ScNbTiIn in P4/nmm, no. 129 by ML-r2SCAN meta-GGA -> DOS at the Fermi level (SOC included) 0.83 per eV per atom
SrMg2SeBr4 in R-3m, no. 166 by ML-r2SCAN + SOC -> coefficient α of the linear-in-k spin splitting in the conduction band 0.0000 eV Å